Machine-learning estimates for known or invented materials.

W (110) in contact with calcite-structured CaCO₃ (10−14) / ML-r2SCAN+rVV10 (remark: this method failed a lab check) / adhesion work (no more than twice the surface energy of the metal) 0.87 J m⁻²
Au (111) in contact with fluorite-structured BaF₂ (110) / ML-r2SCAN+rVV10 (remark: this method failed a lab check) / adhesion work (no more than twice the surface energy of the metal) 0.400 J m⁻²
Ca (111) in contact with Al-terminated 211 MAX-structured Ta₂AlC (0001) / ML-r2SCAN+rVV10 (remark: this method failed a lab check) / adhesion work (no more than twice the surface energy of the metal) 1.13 J m⁻²
Cr(110) on Pt-ended PtCoO2(0001) (delafossite structure) / ML-r2SCAN+rVV10 (remark: this method failed a lab check) / adhesion work (no more than twice the surface energy of the metal) 5.5 J m⁻²